Estimated by a model fitted to DFT

The Cd_Ga-In_Ga pair in zinc-blende GaP was studied in estimated HSE06, where its binding energy when E_F lies at the valence band's top equals -0.01 eV.
Within ML-HSE06, the interstitial Co atom, q = +3 in Cu2O [Pn-3m] (cuprite) is found to have a rate-limiting migration barrier of 0.96 eV.
Within estimated HSE06, a nearest-neighbor pair of a vacancy on the Hf site and Mo in place of one Hf atom in baddeleyite-type HfO2 (remark: shallow levels aren't counted) is found to have a -3/-4 ionization level above the VBM of 4.36 eV.
One Al atom in place of a host Zr atom in the first coordination shell of Sb on the Hf sublattice in Hf0.5Zr0.5O2 in hafnia's polar orthorhombic form, with Hf and Zr in alternate (001) planes was studied in ML-predicted HSE06, where its binding energy (attraction positive) for Al_Zr(-1) + Sb_Hf(+1) → Al_Zr–Sb_Hf(0) equals 0.38 eV.
A complex of Fe at an interstitial site and an extra Na atom between lattice sites at nearest-neighbour separation in C [Fd-3m] was studied in estimated HSE06 (remark: shallow levels aren't counted), where its ε(+1/0) referenced to the valence band edge equals 3.43 eV.
The W_In-Y_Zn complex in crystalline InGaZnO4, with Ga and Zn ordered in rows was studied in surrogate HSE06, where its complex binding energy with E_F at mid-gap equals -0.66 eV.
A complex of a K interstitial and a Na atom at an interstitial site in GaSb-I was studied in ML-HSE06, where its pair binding energy (K_i(+1) + Na_i(+1) + 2 e⁻ → K_i–Na_i(0)) equals 0.02 eV.
The V_Ge-C_i pair in diamond-cubic Ge [Fd-3m] was studied in estimated HSE06, where its neutral binding energy equals 2.72 eV.
The Sc_Si-Y_Si pair in beta-Si3N4 was studied in ML-estimated HSE06 (remark: shallow levels aren't counted), where its -1/-2 level relative to the VBM equals 1.64 eV.
A complex of Bi on the Si site and a C atom occupying a Si site in 4H-SiC was studied in ML-HSE06, where its charge-conserving binding energy for Bi_Si(-1) + C_Si(0) → Bi_Si–C_Si(-1) equals 0.53 eV.
Within ML-estimated HSE06, the Cu_B-Si_B complex in bulk hexagonal BN (remark: shallow levels aren't counted) is found to have a location of ε(-1/-2) above the valence band edge of 5.03 eV.
Vacancy-assisted Ta on Cd sites (with V_Cd) carrying total charge -1 in CdTe [F-43m] (zinc-blende) was studied in surrogate r2SCAN, where its energy barrier for diffusion (excluding formation) equals 1.61 eV.
Within ML-HSE06, the Zr_Sc-C_i pair in bixbyite Sc2O3 is found to have a binding energy associated with Zr_Sc(+1) + C_i(-2) → Zr_Sc–C_i(-1) of 1.2 eV.
Within ML-predicted r2SCAN, interstitial Cl atoms with charge +1 in WS2 [P63/mmc] (bulk 2H) is found to have a migration barrier of 0.89 eV.
Ni at a site normally held by Ga with the Ge_Ga substitutional defect as its nearest neighbour in wurtzite GaN was studied in ML-estimated HSE06, where its binding energy evaluated at the conduction band's bottom equals 0.42 eV.
Within ML-HSE06, a single H interstitial and Sr occupying one Al site side by side in zinc-blende AlAs (remark: shallow levels aren't counted) is found to have a +2/+1 level below the conduction band minimum of 2.08 eV.
Within ML-estimated HSE06, Ge migration by the vacancy mechanism in ZnSe [F-43m] (zinc-blende, on Zn's site, paired with a vacancy of Zn, charge 0) is found to have a hopping barrier for long-range diffusion of 1.82 eV.
B on interstitial sites [-1] in GeO2 (rutile) was studied in estimated r2SCAN, where its migration enthalpy equals 1.47 eV.
P in place of one La atom paired with a H_i interstitial in hexagonal La2O3 [P-3m1] was studied in ML-predicted HSE06 (remark: shallow levels aren't counted), where its position of the +3/+1 level above the VBM equals 2.87 eV.
Substitutional phosphorus on the silicon sublattice paired with a hydrogen atom at an interstitial site in α-quartz SiO2 [P3221] was studied in ML-estimated HSE06, where its charge-conserving binding energy for P_Si(-1) + H_i(-1) → P_Si–H_i(-2) equals 0.09 eV.
La at a site normally held by Al paired with a single Be atom replacing Al at nearest-neighbour distance in wurtzite AlN was studied in estimated HSE06 (remark: shallow levels aren't counted), where its CBM-referenced depth of ε(+1/0) equals 4.96 eV.
A complex of substitutional Zr on the Ga site and an extra C atom between lattice sites at nearest-neighbour separation in β-Ga2O3 was studied in ML-predicted HSE06, where its pair binding energy (Zr_Ga(+1) + C_i(0) → Zr_Ga–C_i(+1)) equals 0.25 eV.
Within ML-predicted HSE06, the C_O-Ga_Zn pair in wurtzite ZnO [P63mc] is found to have a binding energy of the complex formed via C_O(-1) + Ga_Zn(+1) → C_O–Ga_Zn(0) of 1 eV.
Ge migration by the interstitial mechanism in ZrO2 [P42/nmc] (tetragonal, charge 0) was studied in ML-predicted HSE06, where its kinetic barrier to long-range diffusion equals 1.19 eV.